Surrogate-model predictions

formula; theory; work of separation [J m-2]
4H-CdBr2(0001) [4H polytype]/monoclinic zinc metasilicate (100) junction; ML-predicted r²SCAN+rVV10; 0.33